Machine-learning estimates, not calculations

| compound | method | remark | work of interfacial separation [J/m^2] |
|---|---|---|---|
| AlF₃(10-11) with a SrTl(111) overlayer | estimated r2SCAN+rVV10 | this method failed a lab check: work of separation | 0.9 |
| BaO(100) with a CeO₂(110) overlayer | estimated r2SCAN+rVV10 | - | 0.8 |
| I4/mcm Nb5Si3(110) on Fm-3m Rb2Se(110) | estimated r2SCAN+rVV10 | this method failed a lab check: work of separation | 0.98 |
| Fm-3m ScB12(110) on I41/amd TiO2(101) | estimated r2SCAN+rVV10 | this method failed a lab check: work of separation | 1.75 |
| Te(10-10) with a NdSe(100) overlayer | estimated r2SCAN+rVV10 | this method failed a lab check: work of separation | 1.11 |
| Pm-3m PdCu3(100) on P21212 Pd7Se4(100) | estimated r2SCAN+rVV10 | - | 2.82 |
| Dy(0001) with a Co₂B(101) overlayer | estimated r2SCAN+rVV10 | - | 3.93 |
| PtSb(10-10) with a Cr₃C₂(101) overlayer | estimated r2SCAN+rVV10 | - | 2.01 |
| MnAl(001) with a CuAu₃(110) overlayer | estimated r2SCAN+rVV10 | - | 3.32 |
| Yb(100) with a MnPt(001) overlayer | estimated r2SCAN+rVV10 | - | 2.74 |
| Fd-3m LaNi2(111) on P63/mmc Be(0001) | estimated r2SCAN+rVV10 | - | 2.65 |
| Hf₂Si(001) with a V₃B₄(110) overlayer | estimated r2SCAN+rVV10 | - | 4.35 |